# Predictions of a model fitted to DFT for materials that may not exist (not simulated directly)

With ML-DFT-r2SCAN, we obtain for the (102) surface of LaFeSbO in P4/nmm (from the bulk band edges) a valence band maximum below the vacuum level of 3.7 eV.

Calculations on Mg5Al8Ga2Ag9B6 in Pm with ML-DFT-r2SCAN yield a predicted bandgap energy of 0.0 eV.

With ML-DFT-r2SCAN, we obtain for the InAlAs2 (001)–Nb3Ge interface a specific interface energy γ_i of 0.5 J m⁻².

Calculations on a substitutional vanadium impurity at the Br site in Pb3(AsO4)Br3 in R3m with ML-DD-RSH-CAM (remark: further charges may be stable) yield an acceptor level (-/0) above E_v of 3.4 eV.

Calculations on the InP/In0.25Al0.75As0.8125Sb0.1875 interface, (001) orientation, at the in-plane lattice constant of Al0.4375Ga0.5625As with ML-HSE06 + spin-orbit coupling (remark: this method failed a lab check) yield a valence band lineup (InP measured from In0.25Al0.75As0.8125Sb0.1875) of -0.4 eV.

With ML-r2SCAN+rVV10 with HSE06 band edges, we obtain for the monoclinic HfS3 (001)/tetragonal AlInP2 (100) [zincblende (110)] interface, coincidence cell 3 a valence band lineup (HfS3 measured from AlInP2) of -0.9 eV.

With ML-DFT-r2SCAN, we obtain for Al and Sn on each other's sites in Sn3AlB2 in P63/mmc (charge: 0) an energy required to interchange two atoms on nearby lattice sites of 0.7 eV.

Calculations on the Cs2PdSe2(001) surface in Immm with ML-r2SCAN+rVV10 yield an E_surf of 0.4 J m⁻².

With ML-DFT-r2SCAN, we obtain for La2ScAlS6 in P21/c (at 300 K) a monoisotopic lattice thermal conductivity of 2.3 W/m·K.

With ML-r2SCAN+U+rVV10, we obtain for K2TlTiCl6 in P-3m1 a hole effective mass of 7 m_e.

Calculations on the (001) surface of Ta3Ni5Sb5 in C2 with ML-r2SCAN+rVV10 yield a valence band maximum below the vacuum level of 4.5 eV.

With ML-r2SCAN+rVV10, we obtain for YCu5S4 in Immm a κ_L (avg., isotopically pure, 300 K, r2SCAN-BTE) of 1.0 W/m·K.

With ML-DFT-r2SCAN, we obtain for the BaCu4Sb(110) surface in Cmmm a r²SCAN ΔE_ads(H) of -0.5 eV.

Calculations on MnSb2S4 in Pnma with ML-r2SCAN and PBEsol+U yield a static dielectric constant of 37.

With ML-r2SCAN with HSE06 band edges, we obtain for the 3C-SiC (100)–MoP interface (remark: this method failed a lab check) a Schottky barrier height for electrons of 0.5 eV.

Calculations on 83.7ZnO-16.3P2O5 glass (mol%) with ML-r2SCAN+rVV10 (remark: a learned potential made the glass) yield a per-atom formation energy of -2.0 eV per atom.

With ML-DFT-r2SCAN, we obtain for crystalline NbTaC2 on amorphous ZrO2 (remark: a learned potential made the glass; this method failed a lab check) an effective work function (EWF) of 3.9 eV.

Calculations on a Nb_{Hf} center in ordered Hf0.75Zr0.25O2 in I-42m with ML-r2SCAN with HSE06 band edges (remark: further charges may be stable) yield a donor level (0/+) above E_v of 4.0 eV.

With ML-DFT-r2SCAN, we obtain for the V3Ni2O8(100) surface in P21/c a valence band maximum below the vacuum level of 5.0 eV.

Calculations on amorphous Hf55Al30Si15 oxynitride with 33% N with ML-r2SCAN+rVV10 (remark: a learned potential made the glass) yield a density of 7.2 g cm⁻³.

Calculations on the CsScO2(110) surface in C2/c (from the bulk band edges) with ML-DFT-HSE06 yield a valence band maximum below the vacuum level of 4.4 eV.

With ML-r2SCAN+rVV10 with HSE06 band edges, we obtain for the cubic CeO2 (110)/anosovite-type Ta3N5 (110) interface a valence band lineup (CeO2 measured from Ta3N5) of -2.0 eV.

Calculations on C18H6Mn3O12 in P21/c with ML-r2SCAN+rVV10 yield a predicted bandgap energy of 1.8 eV.

Calculations on C on O's site in Ba2NiO3 in C2/c with ML-DFT-HSE06 (remark: further charges may be stable) yield an acceptor level (-/0) above E_v of 2.1 eV.

With ML-DFT-r2SCAN, we obtain for Y6Ta9NbZn6O40 in P21 a bulk modulus of 172 GPa.

Calculations on the interface between Pt3Re and HfO2 with ML-DFT-r2SCAN (remark: a learned potential made the glass) yield an ideal work of separation with unrelaxed surfaces of 1.7 J m⁻².

Calculations on the (010) surface of HfTi3Mg2 in Amm2 with an ML model of the study of adsorption in HSE06 (starting from r2SCAN's structures) yield an E_ads(Cl) from HSE06 of -2.7 eV.

With ML-r2SCAN+rVV10, we obtain for 70.9SiO2-23.3CaO-5.8Al2O3 glass (mol%) (remark: a learned potential made the glass) a density of 2.5 g cm⁻³.

Calculations on HfCo2Ir in P4/mmm with ML-DFT-r2SCAN (remark: without LO-TO splitting) yield a highest-frequency Γ mode without LO–TO splitting of 234 cm-1.

With ML-r2SCAN+U, we obtain for the Lu12Zr11PO41N(111) surface in P1 a valence band maximum below the vacuum level of 6.2 eV.

With ML-r2SCAN+U and HSE06, we obtain for FeGd(RhO3)2 in R-3 a static dielectric constant of 18.

With ML-DFT-r2SCAN, we obtain for the Ca2Ti3O8(100) surface in C2/m an E_surf of 0.9 J m⁻².